a Pt₂Si (112) (I4/mmm)/HgCdTe₂ (100) (P4̄m2) [zincblende (110)] Schottky contact was studied in ML-r2SCAN+rVV10 with HSE06 band edges (remark: this method failed a lab check), where its electron barrier equals -0.25 eV.
Li16Be2CoO10 (C2/m) was studied in ML-r²SCAN, where its electronic permittivity by r2SCAN equals 3.12.
Sc₄Ti₃Mn₄AsO₂₀ (Pbam) was studied in ML-r²SCAN, where its mean linear thermal expansion at 300 K equals 7.0 ppm/K.
Ta₅Nb₂Ru₅ (C2/m) was studied in ML-r²SCAN, where its bulk modulus equals 251 GPa.
the Bi₂TeO₆ (010) (Cmce)/MoS₂ (0001) (R3m) interface was studied in ML-r2SCAN+rVV10 (remark: this method failed a lab check), where its work of separation equals 0.35 J/m².
BaCa₂MgO (P6̄m2) was studied in ML-r2SCAN+rVV10, where its bulk modulus equals 30.3 GPa.
a Sc₅ZrSn₃(101̄2) slab (P6₃/mcm) was studied in ML-r2SCAN+rVV10, where its work function equals 3.69 eV.
Ti₃Ag deposited on a-HfO₂ was studied in ML-r²SCAN (remark: a learned potential made the glass; this method failed a lab check), where its effective work function equals 3.58 eV.
Within ML-r²SCAN, B₂PS (P3̄m1) is found to have a static permittivity of 6.9.
Within ML-r2SCAN+rVV10, amorphous Sc16Se57Hf27 (remark: a learned potential made the glass) is found to have a formation energy of -1.52 eV/atom.
Within ML-r2SCAN+rVV10 with HSE06 band edges, KCl (110) (rock salt structure) with an In (101) overlayer is found to have an electron barrier of 2.51 eV.
Within ML-r2SCAN, from the Fermi surface, La₂Li₃Al₂ (Cmcm) is found to have a mean plasma frequency of 2.20 eV.
Within ML-r2SCAN+rVV10, BaCa₂SnAu₄S₈ (P1) is found to have an energy of formation of -1.04 eV per atom.
a La₅InS₈(110) slab (I4̄) was studied in ML-r²SCAN, where its ionization potential equals 4.67 eV.
bilayer V2N was studied in ML-r2SCAN+rVV10 (remark: this method failed a lab check), where its work of separation equals 0.433 J/m².
Lanthanum substituting for strontium in SrMoO₄ (I4₁/a) (in the growth that favours it most) was studied in ML-r2SCAN with HSE06 band edges (remark: further charges may be stable), where its formation energy with Fermi level in mid gap equals -1.33 eV.
the NaBr (100) (Fm3̄m)/CaCN₂ (011̄2) (R3̄m) interface, lattice match 2 was studied in ML-r2SCAN+rVV10 (remark: this method failed a lab check), where its work of separation equals 0.32 J/m².
Within ML-r²SCAN, Sr4CuO5 (C2/m) is found to have a static permittivity of 14.7.
amorphous Al₃₆Hf₅.₉O₄₃N₁₅.₁ was studied in ML-r2SCAN with HSE06's shift (remark: a learned potential made the glass; this method failed a lab check), where its predicted Tauc gap equals 4.60 eV.
a Hf₇Pd₃₅Nb₁₂(100) slab (Cmmm) was studied in ML-r²SCAN, where its adsorption energy of O by r2SCAN equals -1.78 eV.
Within ML-r2SCAN+U, SO (Fm3̄m) (at 300 K) is found to have an isotopically pure lattice thermal conductivity of 6.8 W/(m K).
Within ML-r²SCAN, YCa₂CrMg₂ (Cmmm) is found to have a resistivity at 300 K of 39.7 μΩ cm.
Sc2Al2Sn3 (C2/m) was studied in ML-r2SCAN, quasi-harmonic to first order, where its mean linear thermal expansion at 300 K by r2SCAN equals 13.3 10⁻⁶/K.
Within ML-r2SCAN+rVV10, a PrBi₂O₄Br(001) slab (P4/mmm) (remark: 4f levels left out) is found to have an ionization potential of 6.98 eV.